All values below are estimates from a machine-learned model of what the named method would give, not calculations or measurements. Some random noise has been added.

The ML-HSE result for the capture energy (drop in energy on adding one neutral interstitial to the neutral cluster) of one Ru atom in an interstitial position bound to a vacant site bordered by three Be in substitutional positions in α-Ge is about 2.6 eV.
The value we adopt for the ML-r²SCAN dopant segregation energy (positive if the dopant prefers the semiconductor interior to every interface site) of Sn on the Si sublattice at the Rh2Si (Co2Si type)/SiGe(001) interface (remark: an idealized interface) is -0.03 eV.
ML-HSE puts the E_bind (energy released on pairing) for neutral defects for the tantalum-chlorine pair (Ta_i–Cl_Si) in diamond cubic silicon (No. 227) at 2.3 eV.
The ML-HSE number for the binding energy (positive if they attract) (between neutral defects) of an interstitial Cu atom next to S replacing Si in zinc-blende Si$_{0.5}$Ge$_{0.5}$ (F-43m, ordered alloy) is 0.8 eV.
Entry for a hafnium–manganese defect pair (Hfᵢ–Mnᵢ) in diamond cubic elemental silicon: ML-HSE E_bind (neutral pair from neutral constituents, energy released on pairing) = 1.1 eV.
With the ML-HSE functional, the total binding energy (neutral cluster relative to all its separate neutral parts, positive if bound) for a vacancy decorated with two In and one Ge on adjacent substitutional sites in diamond cubic elemental silicon (Fd-3m, #227) works out to 4.2 eV.
Note on Ba on Si's site next to Bi on N's site in beta-Si3N4 (P63/m): binding energy (positive if they attract) (between neutral defects) with ML-HSE is 3.40 eV.
This section concerns Pt(111)/PdCoO2(01-12) (delafossite structure) with an amount of Cl equivalent to 0.73 ML between film and substrate (remark: this method has passed no lab check, and failed one on pairs that react), whose work of separation in ML-r²SCAN+rVV10 is about 1.1 J/m².
Evaluating the minimum segregation energy (interface minus semiconductor interior, at the most favourable site) for the Se_Si substitutional defect at the boundary between SiGe(110) and a film of Ti5Ge3 (remark: an idealized interface) with ML-r²SCAN gives -2.8 eV.
For the Eb (neutral pair from neutral constituents, positive = bound) of S on O's site next to interstitial Na in hexagonal La2O3 (P-3m1), ML-HSE yields 0.08 eV.
The entry for B at an interstitial site at the plane of contact between Hf5Ge3 and Si(111) (remark: an idealized interface) records the ML-r²SCAN energy of segregation (dopant at the optimal interface site minus dopant in the semiconductor) as about -2.8 eV.
